Estimated by a model fitted to DFT

## tetragonal SrTiO3, Sn replacing a Sr atom paired with a Ta_Sr substitution
ML-estimated HSE06 results
pair binding energy for a Fermi level at mid-gap: 0.05 eV

## zinc-blende GaAs, Cd substituting for Ga next to Sn in place of one Ga atom
ML-estimated HSE06 results
complex binding energy for total charge 0: 0.27 eV

## rutile TiO2, F on the O sublattice adjacent to one Co atom in an interstitial position
ML-HSE06 results
equilibrium binding energy at the host's own trapped hole's level: -0.08 eV

## wurtzite GaN, Re_Ga-V_Ga complex
ML-predicted HSE06 results
energy released by the reaction Re_Ga(+2) + v_Ga(-1) → Re_Ga–v_Ga(+1): 2.4 eV

## zinc-blende ZnSe, Ga_Zn substitutional defect adjacent to a single K interstitial
ML-HSE06 results
binding energy of the neutral pair: 0.6 eV

## θ-Al2O3 (C2/m), F interstitial and an extra C atom between lattice sites side by side
surrogate HSE06 results
complex binding energy, C_i(-2) + F_i(-1) → C_i–F_i(-3): -0.27 eV

## low quartz (SiO2), nearest-neighbour pair of the C interstitial and substitutional Te on the O site
surrogate HSE06 results
energy released by the reaction Te_O(0) + C_i(+1) → Te_O–C_i(+1): 1.42 eV

## diamond cubic Si (Fd-3m), vanadium interstitial adjacent to a substitutional S impurity
estimated HSE06 hybrid DFT results
binding energy (positive if they attract) (S_Si(+1) + vanadium_i(+1) → S_Si–vanadium_i(+2)): 0.74 eV